Machine-learning estimates, not calculations

Compound; Method; Remark; Work of separation [J/m²]
rhombohedral diyttrium carbide (10-14) with a cubic neodymium monoselenide (100) overlayer; estimated r2SCAN+rVV10; -; 1.1
MAX-phase Zr2InN(0001) with a hexagonal tungsten mononitride (0001) overlayer; estimated r2SCAN+rVV10; -; 5.8
I4/mmm K2HgO2(110) on R3m InSe(0001); estimated r2SCAN+rVV10; -; 0.3
Imm2 Cu2SnTe3(121) on P63mc MoN(11-20); estimated r2SCAN+rVV10; -; 1.9
face-centered cubic aluminum(111) with a cubic YZn(110) overlayer; estimated r2SCAN+rVV10; -; 2.2
Fm-3m Ir(100) on Aem2 Bi2TeO5(100); estimated r2SCAN+rVV10; this method failed a lab check: work of separation; 1.4
tin selenide (100) (Pnma) with a tetragonal magnesium fluoride (100) overlayer; estimated r2SCAN+rVV10; -; 0.2
hexagonal cadmium sulfide (0001)B with a titanium disilicide (001) (Fddd) overlayer; estimated r2SCAN+rVV10; this method failed a lab check: work of separation; 1.4
β-Ta2N(0001) with a tetragonal Nb3B2(111) overlayer; estimated r2SCAN+rVV10; -; 5.6
cubic Laves phase NdMg2(100) with a cubic yttrium dihydride (110) overlayer; estimated r2SCAN+rVV10; -; 1.6
P63/mmc Os(10-10) on Pbam Ca2SnO4(010); estimated r2SCAN+rVV10; this method failed a lab check: work of separation; 2.2
Fm-3m HfN(100) on Pm-3m TiTc(110); estimated r2SCAN+rVV10; -; 3.5